All results below come from a machine-learned surrogate that estimates what the named method would give; none is a calculation or measurement. Some random noise has been added.

Property: work of separation (relaxed, with the impurity staying on whichever surface gives the lower energy); system: the Cr(110)/CrB-type NbB(111) interface after the addition of 3.2 B atoms per square nanometre (remark: not checked against measurements); estimated r2SCAN value: 5.21 J/m².
For a system consisting of Tl(0001) on TaSi2(10-11) (C40 structure) with 8.1 atoms of B per square nanometre where the two meet (remark: not checked against measurements), the estimated r2SCAN relaxed work of separation (cost per unit area of detaching the film, with the impurity on the more favourable face) is about 0.8 J/m².
Estimated relaxed work of adhesion for the W(110)/Ta2B(101) (CuAl2 structure) interface after the addition of 4.6 H atoms per square nanometre (remark: not checked against measurements) (estimated r2SCAN): 3.9 J/m².
Estimated HSE06 predicts the binding energy (neutral pair relative to its separate neutral parts, positive if bound) for SiGe (F-43m) with one Sb atom in place of a host Si atom sitting right next to a single Al atom replacing Si to be 1.6 eV.
The estimated HSE06 prediction for the defect-defect binding energy of the first-neighbour pair formed by Sn substituting for Si and the Mg_Si substitutional defect in SiGe, ordered as zinc blende (the real alloy is random) (remark: all defects neutral) is about 0.3 eV.
We report the estimated r2SCAN+rVV10 separation energy per unit area (after relaxation, impurity kept on the side that minimizes the energy) for the Al(001)/corundum-type Al2O3(0001) boundary decorated with B at a coverage of 0.83 ML (remark: this method failed a lab check: a work of adhesion's change between two substrates) as 0.9 J/m2.
In the estimated r2SCAN description of B-ended NbB2(0001) (aluminium diboride structure) coated with Rh(001), with an amount of Cr equivalent to 0.44 ML at the boundary (remark: not checked against measurements), the work of adhesion (energy per area to part the interface into relaxed surfaces, leaving the impurity where the energy is lower) is 3.4 J/m².
Density functional theory with estimated HSE06 puts the complex binding energy (sum of the two neutral formation energies minus that of the neutral pair) for AlN (P63mc) containing Mo at a site normally held by Al and a single P atom replacing N as nearest neighbours at about 1.63 eV.
The predicted association energy (energy released on pairing, with all species neutral) for the Na_Zr substitutional defect and Cl occupying one O site on neighbouring sites in monoclinic ZrO2, using estimated HSE06, is 6.2 eV.
For substitutional B on the Si site at the plane of contact between Ca and Si(001) (remark: an idealized interface), we find the estimated r2SCAN bulk-to-interface segregation energy to be about -0.53 eV.
In the estimated HSE06 description of substitutional Cl on the O site in the first coordination shell of one Ta atom in place of a host In atom in bixbyite In2O3, the binding energy (neutral pair relative to its separate neutral parts, positive if bound) is -0.72 eV.
This section concerns GaP with the O interstitial sitting right next to Cl occupying one P site, whose pair binding energy (energy of the isolated neutral defects minus that of the neutral pair) in estimated HSE06 is about 1.73 eV.
With the estimated HSE06 functional, the binding energy (neutral pair relative to its separate neutral parts, positive if bound) for one Au atom in place of a host Si atom next to a single Nb interstitial in silicon works out to 2.1 eV.
System: the first-neighbour pair formed by the W_i defect and Sb occupying one O site in Si2N2O (Cmc21); functional: estimated HSE06; defect-pair binding energy (all species neutral, positive for attraction): 4.2 eV.
